Machine-learning estimates, not calculations

{"formula": "Si (elemental silicon)", "case": "vacancy-mediated Br diffusion on the Si sublattice, singly negative", "xc": "ML-r2SCAN meta-GGA", "migration barrier [eV]": 1.76}
{"formula": "tetragonal zirconium(IV) oxide", "case": "C_i migration, net charge 0", "xc": "ML-r2SCAN meta-GGA", "migration barrier [eV]": 1.62}
{"formula": "3C-carborundum", "case": "Mg_i migration, doubly positive", "xc": "ML-estimated r2SCAN meta-GGA", "migration barrier [eV]": 2.41}
{"formula": "Ge (germanium)", "case": "C_i migration, doubly negative", "xc": "surrogate r2SCAN meta-GGA", "migration barrier [eV]": 0.62}
{"formula": "rhombohedral lanthanum aluminium oxide", "case": "B_i migration, singly negative", "xc": "surrogate r2SCAN meta-GGA", "migration barrier [eV]": 1.82}
{"formula": "ZnSe (zinc monoselenide)", "case": "P_i migration, singly positive", "xc": "ML-predicted HSE06 hybrid DFT", "migration barrier [eV]": 0.79}
{"formula": "θ-aluminum(III) oxide", "case": "vacancy-mediated Si diffusion on the O sublattice, net charge 0", "xc": "surrogate r2SCAN meta-GGA", "migration barrier [eV]": 3.37}
{"formula": "zinc blende boron monoarsenide", "case": "Cr_i migration, triply positive", "xc": "ML-estimated HSE06 hybrid DFT", "migration barrier [eV]": 2.53}
{"formula": "zinc blende ZnS", "case": "vacancy-mediated Ge diffusion on the Zn sublattice, net charge 0", "xc": "ML-predicted r2SCAN meta-GGA", "migration barrier [eV]": 1.88}
{"formula": "ZnTe (zinc telluride)", "case": "La_i migration, triply positive", "xc": "ML-predicted r2SCAN meta-GGA", "migration barrier [eV]": 1.26}